Estimates for ideal, clean interfaces

ML-r2SCAN+rVV10 predicts that P4132 Ta3Al2C(100) on I41/a CaMoO4(112) (remark: this method failed a lab check: work of separation) has a work per unit area to separate the interface into two free surfaces of 1.9 J m-2. ML-r2SCAN+rVV10 predicts that Sc-terminated ScB₂(112̄1) covered by Mg(0001) (remark: this method has passed no lab check, and failed one on pairs that react) has a reversible work per unit area to separate the interface into two free surfaces of 1.42 J m-2. ML-r2SCAN+rVV10 predicts that a film of Zr₅Ge₃(101̄0) on Li₂Te(110) (remark: this method failed a lab check: work of separation) has a work per unit area to separate the interface into two free surfaces of 1.43 J m-2. ML-r2SCAN+rVV10 predicts that a film of TaIr₃(111) on Sr₂Ru₃O₁₀(100) has a work per unit area to separate the interface into two free surfaces of 2.1 J m-2. ML-r2SCAN+rVV10 gives P63/mmc Tl(0001) on P4/mmm FePt(101) a work per unit area to separate the interface into two free surfaces of 2.01 J m-2. ML-r2SCAN+rVV10 predicts that Pm-3m NdZn(110) on R-3m PtTe(0001) has a work per unit area to separate the interface into two free surfaces of 1.66 J m-2. ML-r2SCAN+rVV10 predicts that Fd-3m LiZn(110) on Pnma LaYO3(100) (remark: this method failed a lab check: work of separation) has a work per unit area to separate the interface into two free surfaces of 1.32 J m-2. ML-r2SCAN+rVV10 gives a film of LaLuO₃(001) on BaZnF₄(010) a work per unit area to separate the interface into two free surfaces of 1.05 J m-2. ML-r2SCAN+rVV10 predicts that a film of HoTl(100) on ZnIn₂Se₄(001) (remark: this method failed a lab check: work of separation) has a work per unit area to separate the interface into two free surfaces of 2.57 J m-2. ML-r2SCAN+rVV10 predicts that a film of Be(0001) on CoCr₂O₄(110) (remark: this method failed a lab check: work of separation) has a work per unit area to separate the interface into two free surfaces of 1.91 J m-2. ML-r2SCAN+rVV10 gives a film of Cu₃Sn(100) on hexagonal GaN(0001)B (remark: this method failed a lab check: work of separation) a work per unit area to separate the interface into two free surfaces of 2.2 J m-2. ML-r2SCAN+rVV10 predicts that Zr-terminated ZrB₂(0001) covered by Pb(001) (remark: this method has passed no lab check, and failed one on pairs that react) has a reversible work per unit area to separate the interface into two free surfaces of 2.48 J m-2. ML-r2SCAN+rVV10 predicts that a film of NbSi₂(101̄1) on GaF₃(011̄2) (remark: this method failed a lab check: work of separation) has a work per unit area to separate the interface into two free surfaces of 0.97 J m-2. ML-r2SCAN+rVV10 predicts that Pm-3m TmAu(110) on I4/mcm Ta2Ni(110) has a work per unit area to separate the interface into two free surfaces of 3.49 J m-2. ML-r2SCAN+rVV10 predicts that a film of Tm(101̄0) on WO₃(001) (remark: this method failed a lab check: work of separation) has a work per unit area to separate the interface into two free surfaces of 4.11 J m-2. ML-r2SCAN+rVV10 gives Ti-terminated Ti₃AlC₂(0001) covered by Bi(0001) (remark: this method has passed no lab check, and failed one on pairs that react) a reversible work per unit area to separate the interface into two free surfaces of 2.17 J m-2.